- Al0.55B0.21P0.16Hf0.08O1.7 glass: ML-r²SCAN (remark: a learned potential made the glass) total dielectric constant (electronic + ionic) 6.8
- Th16Au15V16 in I-43m, neutral V vacancy, V-rich: ML-r²SCAN defect formation enthalpy ΔHf 1.2 eV
- amorphous SiO2/HfO2 interface modified by an oxide layer of 75 at.% Lu and 25 at.% Mg on a cation basis: ML-r²SCAN (remark: a learned potential made the glass; this method failed a lab check; the HfO2 is largely crystalline) threshold voltage shift ΔVth -0.26 V
- KHgMnCl5 in C2/c: ML-r2SCAN+U+rVV10 effective mass (holes) 3 m_0